The (110) surface of SrZn2Ge2 in I4/mmm was studied in ML-r²SCAN, where its surface energy equals 0.7 J/m².

Within ML-HSE06, Ba5TaS3N9 in Pnma is found to have a predicted band gap of 3.2 eV.

Within ML-r2SCAN+rVV10 with HSE06 band edges, substitutional Fe on the Si site in Si2Se3S in Cm (remark: further charges may be stable) is found to have a transition level above valence band (0/-1) of 1.1 eV.

Within ML-r2SCAN with HSE06 band edges, substitutional N on the Te site in RhGeTe in Pbca (remark: further charges may be stable) is found to have a transition level above valence band (0/-1) of 0.3 eV.

Within ML-r2SCAN+rVV10, a neutral I vacancy in Sn3Te2I2 in C2/m (I-rich) is found to have a formation energy of 2.3 eV.

I41/amd Mg2NF(001) on P-3m1 CaCd2Sb2(10-11) was studied in ML-r2SCAN+rVV10 with HSE06 band edges, where its valence offset (film less substrate) equals -2.0 eV.

Within ML-r2SCAN with HSE06 band edges, InAlAs2(110) contacted by TaPt2 (remark: this method failed a lab check) is found to have an electron barrier of 0.5 eV.

Ca6V2Cd3Sn3O20 in P-1 was studied in ML-DD-r2SCANH with spin-orbit coupling, where its predicted band gap equals 4.2 eV.

Nb2Pd3Se8 in Pbam was studied in ML-r²SCAN, where its shear modulus equals 17 GPa.

Ag4Ga3(SbSe6O24)(SeO4)2(1 0 -1) surface in C2/m was studied in ML-r²SCAN, where its surface energy equals 0.4 J/m².

Sr0.5Pb0.5TiO3/K0.5Ag0.5Ta0.5Nb0.5O3 on BaSn0.25Ti0.75O3(001) was studied in an ML model of a dielectric-dependent hybrid + spin-orbit coupling (remark: this method failed a lab check), where its electron barrier from the first layer into the second equals -0.2 eV.

Within ML-r2SCAN+rVV10, Na2Te in Fm-3m (at 300 K) is found to have an isotopically pure lattice thermal conductivity of 4 W/(m K).

KCr(SeO4)2 in C2/m was studied in ML-r²SCAN, where its electronic permittivity equals 3.0.

Within ML-r2SCAN+rVV10 with HSE06 band edges, substitutional Sn on the In site in calcium indium arsenide Ca3In2As4 in Pnnm (in the growth that favours it most) (remark: further charges may be stable) is found to have a formation energy with Fermi level in mid gap of 0.4 eV.

N on Ga's site in GaAl3N4 in Pm was studied in ML-HSE06 (remark: further charges may be stable), where its transition level above valence band (0/-1) equals 2.6 eV.

the cadmium palladium oxide Cd2Pd3O8 in C2/m was studied in ML-r²SCAN, where its hole mass equals 3.0 m_e.

the cesium iron selenide CsFe4Se4 in Amm2 was studied in ML-r2SCAN+rVV10, where its mean electron effective mass equals 8 electron masses.

Ti0.51B0.49Ox glass was studied in ML-r2SCAN+rVV10 (remark: a learned potential made the glass), where its density equals 3.0 g/cm³.

P4/nmm BaHBr(001) on P42/nmc ZrO2(101) was studied in ML-r2SCAN+rVV10 with HSE06 band edges, where its valence offset (film less substrate) equals 1.8 eV.

Within ML-r2SCAN+U, Al8Zn3Rh4Br12O24 in P-1 is found to have a hole mass of 3 m_e.

Within ML-HSE06, substitutional Ag on the Cu site in dicopper oxide (Cu2O) in Pn-3m (remark: further charges may be stable) is found to have a transition level above valence band (0/-1) of 1.7 eV.

the scandium uranium tin telluride Sc3USnTe2 in P-3m1 was studied in ML-r²SCAN, where its plasma frequency equals 1.8 eV.

tetragonal AlInP2(100) [zincblende (110)] deposited on hexagonal ZnS(10-10) [4H polytype] was studied in ML-r2SCAN+rVV10 with HSE06 band edges, where its valence offset (film less substrate) equals 0.8 eV.

Within ML-r2SCAN+U, ErCrTeO6 in P-31c (remark: without LO-TO splitting) is found to have a highest zone-center phonon frequency of 749 cm⁻¹.

monoclinic SrSiO3(11-1) deposited on orthorhombic PbO(100) was studied in ML-r2SCAN+rVV10 with HSE06 band edges, where its valence offset (film less substrate) equals -2.5 eV.

glassy Co–Hf–Ti–W (60 at.% Co, 26 at.% Hf, 8 at.% Ti and 6 at.% W) was studied in ML-r²SCAN (remark: a learned potential made the glass), where its density equals 11.5 g/cm³.

Substitutional O on the P site in SrGe2P2 in P42mc (in the growth that favours it most) was studied in ML-r2SCAN with HSE06 band edges (remark: further charges may be stable), where its formation energy with Fermi level in mid gap equals 2.1 eV.

the tantalum cobalt boride Ta2CoB2 in P4/mbm was studied in ML-PBEsol, where its resistivity at 300 K equals 38 μΩ cm.

Within ML-HSE06 + spin-orbit coupling, the Si1−xGex (x = 0.3125)/GaAs heterojunction, (001) orientation, at the in-plane lattice constant of In0.5Ga0.5P (remark: this method failed a lab check) is found to have an electron barrier from the first layer into the second of 0.4 eV.

the lanthanum nickel gold silicide La2NiAu3Si4 in P-4m2 was studied in ML-r²SCAN, where its predicted band gap equals 0.0 eV.

Within ML-HSE06, on the structure from r2SCAN+D4, HfNiSi in F-43m is found to have an electronic permittivity in HSE06 of 17.

the Zr-Cu compound Zr2Cu3 in C2/m was studied in ML-r²SCAN, where its plasma frequency equals 2.8 eV.